Estimated by a model fitted to DFT

Task: estimate the ML-HSE06 result for a vacancy of O next to interstitial C in β-Ga2O3 (remark: shallow levels aren't counted).
Answer: energy of the +3/+2 transition above the valence band top 1.73 eV

Q: What does surrogate HSE06 hybrid DFT give for a defect pair of a tantalum-for-molybdenum substitution and an interstitial vanadium atom in 2H-MoS2 in P63/mmc, hexagonal (remark: shallow levels aren't counted)?
A: The (+1/0) CTL above the VBM is 1.23 eV.

Task: estimate the ML-estimated HSE06 result for a nearest-neighbor pair of substitutional tin on the silicon sublattice and sodium replacing a silicon atom in sinoite (Si2N2O) (remark: shallow levels aren't counted).
Answer: transition level for 0/-1 relative to the VBM 1.34 eV

Q: What does ML-HSE06 give for a complex of the V_O defect and an interstitial Li atom at nearest-neighbour separation in α-Al2O3 in R-3c (remark: shallow levels aren't counted)?
A: The thermodynamic charge transition level (0/-1) from the valence band is 7.37 eV.

Task: estimate the estimated HSE06 result for the first-neighbour pair formed by Sb occupying one Ti site and S on the O sublattice in anatase TiO2 (remark: shallow levels aren't counted).
Answer: transition level above valence band (+7/+5) 1.67 eV

Q: What does ML-predicted HSE06 give for a complex of substitutional silver on the germanium sublattice and gallium replacing a germanium atom in alpha-quartz GeO2 (remark: shallow levels aren't counted)?
A: The ε(-1/-2) above the valence band maximum is 2.5 eV.

Q: What does surrogate HSE06 give for the Al_Ga substitutional defect and the Ba_Ga substitutional defect on neighbouring sites in CuAu-I ordered InGaAs2 (an ordered alloy) (remark: shallow levels aren't counted)?
A: The transition level above valence band (+1/0) is 0.2 eV.

Task: estimate the estimated HSE06 result for a Cd_Mg substitution paired with a Hf_Mg substitution in B1 MgO (remark: shallow levels aren't counted).
Answer: transition level above valence band (0/-1) 6.27 eV

Q: What does ML-predicted HSE06 give for the Fe-on-Ga substitution directly beside the Ga interstitial in wurtzite GaN (remark: shallow levels aren't counted)?
A: The position of the +3/+2 level above the VBM is 0.6 eV.

Q: What does surrogate HSE06 give for a complex of iron substituting for hafnium and potassium substituting for hafnium in monoclinic HfO2 (remark: shallow levels aren't counted)?
A: The -4/-5 ionization level above the VBM is 4.25 eV.

Task: estimate the surrogate HSE06 result for Fe on Zr's site next to interstitial Be in monoclinic ZrO2 (remark: shallow levels aren't counted).
Answer: position of the +1/0 level above the VBM 2.51 eV

Q: What does estimated HSE06 give for Mg substituting for Hf and the N_i defect on neighbouring sites in zircon-type HfSiO4 (remark: shallow levels aren't counted)?
A: The ε(-1/-2) − E_V is 3.87 eV.

Task: estimate the surrogate HSE06 result for a single C interstitial and an interstitial K atom on neighbouring sites in low quartz (SiO2) (remark: shallow levels aren't counted).
Answer: +1/0 ionization level above the VBM 4.17 eV

Task: estimate the ML-HSE06 result for the Ga_Sc-Na_i complex in bixbyite Sc2O3 (remark: shallow levels aren't counted).
Answer: transition level above valence band (+1/-1) 4.9 eV

Q: What does ML-HSE06 give for Ti in place of one Hf atom beside Na in place of one Zr atom in Hf0.5Zr0.5O2 in hafnia's polar orthorhombic form, with Hf and Zr in alternate (001) planes (remark: shallow levels aren't counted)?
A: The 0/-1 thermodynamic level (from VBM) is 0.92 eV.

Task: estimate the ML-HSE06 result for the first-neighbour pair formed by one Cr atom in an interstitial position and Ca substituting for In in bixbyite In2O3 (remark: shallow levels aren't counted).
Answer: position of the +3/+2 level above the VBM 0.08 eV

Task: estimate the estimated HSE06 result for a nearest-neighbor pair of a Cr_i interstitial and interstitial C in diamond-cubic Ge in Fd-3m (remark: shallow levels aren't counted).
Answer: +1/0 level relative to the VBM 0.32 eV

Task: estimate the ML-predicted HSE06 result for Pt occupying one Si site with Ag on the Si sublattice as its nearest neighbour in c-Si (remark: shallow levels aren't counted).
Answer: transition level above valence band (+1/0) 0.3 eV

Q: What does surrogate HSE06 give for the Na-on-B substitution next to the Cu_i defect in h-BN in P63/mmc (remark: shallow levels aren't counted)?
A: The transition level above valence band (0/-1) is 2.23 eV.

Task: estimate the estimated HSE06 result for the Si_N-Be_i pair in wurtzite AlN in P63mc (remark: shallow levels aren't counted).
Answer: transition level for +5/+4 relative to the VBM 0.22 eV

Task: estimate the surrogate HSE06 result for Te substituting for N and C at a site normally held by N side by side in β-Si3N4 in P63/m (remark: shallow levels aren't counted).
Answer: ε(0/-2) above the valence band maximum 5.12 eV

Task: estimate the surrogate HSE06 result for the Hf_La-Cu_i complex in hexagonal La2O3 (remark: shallow levels aren't counted).
Answer: thermodynamic charge transition level (0/-2) from the valence band 4.98 eV

Task: estimate the ML-estimated HSE06 result for the La_Ge-Se_Si pair in zinc-blende SiGe in F-43m (an ordered alloy) (remark: shallow levels aren't counted).
Answer: transition level for 0/-1 relative to the VBM 0.97 eV

Task: estimate the estimated HSE06 result for a vacancy on the C sublattice directly beside Ge substituting for C in diamond (remark: shallow levels aren't counted).
Answer: transition level for -1/-2 relative to the VBM 3.04 eV

Q: What does ML-predicted HSE06 give for the nearest-neighbour pair of Li occupying one Sn site and F at an interstitial site in rutile SnO2 in P42/mnm (remark: shallow levels aren't counted)?
A: The thermodynamic charge transition level (-1/-2) from the valence band is 1.44 eV.

Q: What does ML-estimated HSE06 give for a complex of Ag replacing a Ca atom and a F_i interstitial in CaF2 in Fm-3m (remark: shallow levels aren't counted)?
A: The thermodynamic -1/-2 level above the valence band is 3 eV.

Q: What does ML-predicted HSE06 give for an extra, interstitial cobalt atom beside substitutional niobium on the gallium sublattice in InGaZnO4 in P2/m (an ordered alloy) (remark: shallow levels aren't counted)?
A: The ε(+3/+2) − E_V is 2.85 eV.

Task: estimate the surrogate HSE06 result for substitutional Sn on the La site in the first coordination shell of substitutional Sn on the La site in rhombohedral LaAlO3 (remark: shallow levels aren't counted).
Answer: +2/0 charge-state transition energy above the VBM 3.7 eV